compound & space group & system & method & remark & result \\
\hline
amorphous Ge77Mg15Ba8 oxynitride with 66% N & - & - & ML-r2SCAN meta-GGA & a learned potential made the glass & static dielectric constant ε$_0$ 11.3 \\
LaVNiP$_2$ & I$\bar{4}$m2 & - & ML-r2SCAN meta-GGA & - & formation energy per atom -1.12 eV/atom \\
Ta$_8$V$_2$Co$_2$Pd$_2$Rh$_{11}$ & R$\bar{3}$m & - & ML-r2SCAN meta-GGA & - & shear modulus μ 104 GPa \\
Cu(001)/Ru-terminated caesium chloride-structured RuSi(111) & - & - & ML-r2SCAN+rVV10 & this method failed a lab check & ideal work of separation (W$_{sep}$) 3.16 J m-2 \\
Hf$_4$CuSi$_4$ on GaP(001) & - & - & ML-r2SCAN meta-GGA & - & energy per unit interface area 0.47 J m-2 \\
face-centered cubic Al(100)/cubic ScNiSb(100) stack & - & - & ML-r2SCAN+rVV10 with HSE06 band edges & this method failed a lab check & Schottky barrier Φ$_n$ 0.18 eV \\
Al$_{0.125}$Ga$_{0.875}$As$_{0.5}$P$_{0.5}$/MgS heterojunction on a (001) InP substrate & - & - & ML-HSE06 + spin-orbit coupling & this method failed a lab check & CBM of MgS relative to Al$_{0.125}$Ga$_{0.875}$As$_{0.5}$P$_{0.5}$ 0.57 eV \\
Cu2Zn3P10 & P42/mnm & - & ML-r2SCAN+rVV10 & - & shear modulus μ 48.8 GPa \\
Zn(0001) on NaTaO3(001) (orthorhombic perovskite structure) & - & - & ML-r2SCAN+rVV10 & this method failed a lab check & ideal work of separation (W$_{sep}$) 0.53 J m-2 \\
Er2ZnGe3 & Fmmm & - & ML-r2SCAN meta-GGA & 4f levels left out & estimated band gap 0.00 eV \\
ScNbO$_4$ & P2/c & O diffusion via vacancies, ion charge: -2, path: the easiest & ML-HSE06 on a learned potential's paths & - & E$_{mig}$ 1.03 eV \\
rhombohedral AgScO$_2$(0001)/orthorhombic perovskite NaMgF$_3$(010) junction & - & - & ML-r2SCAN+rVV10 & this method failed a lab check & separation work 0.86 J m-2 \\